ML estimates for real and hypothetical materials.

crystal & symmetry & case & functional & remark & result \\
\hline
FeNi4Cd & F-43m & (100) surface & ML-DFT-r2SCAN & - & specific surface energy 1.91 J/m2 \\
Au & Fm-3m & dilute Cu solute & ML-DFT-r2SCAN & - & solution energy referenced to the solute's elemental chemical potential 0.02 eV \\
non-crystalline Zn-Sn-Ga-O (cation ratio Zn:Sn:Ga = 37:37:26) & - & - & ML-DFT-r2SCAN & a learned potential made the glass & ε(0) 13.8 \\
MgFeGeO4 & Pnma & at 300 K & ML-r2SCAN+U & - & κ_lat without phonon-isotope scattering 6.9 W/m·K \\
monolayer Bi2Se3 on Cu(100) & - & - & ML-r2SCAN+rVV10 & - & unrelaxed interfacial cleavage energy 1.52 J/m2 \\
Ba2NbO3N & Immm & - & ML-DFT-r2SCAN & - & average lattice thermal conductivity κL at 300 K without isotope scattering (Boltzmann transport equation, r2SCAN) 4.8 W/m·K \\
Fe3O5 & No. 123 & (104) surface plane & ML-RPBE & - & specific surface energy 0.59 J/m2 \\
PtBi on InGaP2(001) & - & - & ML-r2SCAN with HSE06 band edges & this method failed a lab check & electron injection barrier 0.98 eV \\
Ga2FeN3 & No. 36 & - & ML-DFT-r2SCAN & - & heat of formation -0.43 eV atom⁻¹ \\
Ba2MoTiSi2 & No. 31 & - & ML-DFT-r2SCAN & - & compression modulus 37.6 GPa \\
RhSi/4H-SiC (000-1) stack & - & - & ML-r2SCAN with HSE06 band edges & this method failed a lab check & electron injection barrier 1.47 eV \\
largely disordered Tl on amorphous HfO2 & - & - & ML-DFT-r2SCAN & a learned potential made the glass & work of separation with slabs frozen at the interface geometry 0.32 J/m2 \\
SrGeO3/KNbO3 heterojunction on a (001) AgSbO3 substrate & - & - & an ML model of a dielectric-dependent hybrid + spin-orbit coupling & this method failed a lab check & VBO (SrGeO3 relative to KNbO3) 0.22 eV \\
Be2B2O5 & No. 46 & (110) surface plane & ML-DFT-r2SCAN & - & specific surface energy 0.72 J/m2 \\
Ru2Si/InAlP2 (001) stack & - & - & ML-r2SCAN with HSE06 band edges & this method failed a lab check & electron injection barrier 1.10 eV \\
Cr (110) on a MgO (001) substrate & - & - & ML-r2SCAN+rVV10 with HSE06 band edges & - & electron injection barrier 2.91 eV \\
(In,Ta)Ox-inserted amorphous SiO2/HfO2 (inserted cations: 75% In, 25% Ta) & - & - & ML-DFT-r2SCAN & a learned potential made the glass; this method failed a lab check; the HfO2 is largely crystalline & Vt shift -0.116 V \\
FeScCa3O6 & No. 167 & - & ML-DFT-HSE06 & - & ion-clamped dielectric constant 3.96 \\
Au5MgAs & No. 123 & - & ML-DFT-r2SCAN & - & heat of formation -0.16 eV atom⁻¹ \\
MgMnTi3O8 & Pmn21 & - & ML-r2SCAN+U & - & shear modulus 64 GPa \\
Ca2LaRh2 & Immm & - & ML-DFT-r2SCAN & - & estimated E_gap 0.00 eV \\
cubic TiN (100)/rhombohedral B6P (0001) & - & - & ML-r2SCAN+rVV10 & this method failed a lab check & ideal work of separation 2.02 J/m2 \\
WTaNaN4 & No. 82 & - & ML-DFT-r2SCAN & - & shear modulus 24.8 GPa \\
amorphous Si83P9Ni8 oxide & - & - & ML-r2SCAN+rVV10 & a learned potential made the glass & mass density 2.35 g/cm3 \\